Estimates for ideal, clean interfaces

According to ML-predicted r²SCAN+rVV10, P42/mnm MgTa2O6(100) on I41/amd ZrSiO4(110) has a work of separation of 2.3 J/m².

According to ML-predicted r²SCAN+rVV10, trigonal Zr5Te6(11-20) on an orthorhombic Ag2BaSnS4(001) substrate (remark: this method failed a lab check: work of separation) has a work of separation of 1.7 J/m².